cubic Ho$_{6}$Ga$_{23}$ [Fm-3m] | ML-r²SCAN | shear modulus G 38.1 GPa
tetragonal Al$_{2}$TeO$_{2}$ [I4$_{1}$md] | ML-r²SCAN | shear modulus G 39.8 GPa
CaTa3NbO11 [P6322] | ML-r²SCAN | shear modulus G 62 GPa
Li6B7N5 [P-62m] | ML-PBEsol | shear modulus G 73 GPa
triclinic Sr$_{2}$NbZnCu$_{3}$O$_{10}$ [P1] | ML-r2SCAN+U | shear modulus G 42.9 GPa
InRu4Ge3 [Pmmm] | ML-r²SCAN | shear modulus G 74 GPa
CaMg4Ir [Cmcm] | ML-r²SCAN | shear modulus G 24.7 GPa
orthorhombic Cu$_{3}$NiPd$_{4}$C$_{4}$ [Fmm2] | ML-r²SCAN | shear modulus G 56 GPa
tetragonal NdHfIr [P4/nmm] | ML-r²SCAN | shear modulus G 23.2 GPa
monoclinic Na$_{2}$Rh$_{2}$GeSe$_{6}$ [C2/m] | ML-r2SCAN+D4 | shear modulus G 25.6 GPa
tetragonal Y$_{5}$SiAg$_{6}$S$_{6}$ [I4/m] | ML-r2SCAN+rVV10 | shear modulus G 35.1 GPa
trigonal NaSnP$_{3}$O$_{10}$ [P-3] | ML-r²SCAN | shear modulus G 33.6 GPa